A fitted model's guesses for materials that may not exist.

ML-r²SCAN predicts that tetragonal Sr2SiO3F2 (space group I4/m, #87) has an energy of formation of -3.6 eV per atom.
ML-r²SCAN+rVV10 gives orthorhombic Nb3Ag4Sr2O10 (space group Cmmm, #65) an energy of formation of -2.3 eV per atom.
ML-r²SCAN predicts that monoclinic Tb3ONSe2 (space group C2/m, #12) has an energy of formation of -2.6 eV per atom.
ML-r²SCAN predicts that orthorhombic Ga5CuY6 (space group Cmmm, #65) has an energy of formation of -0.6 eV per atom.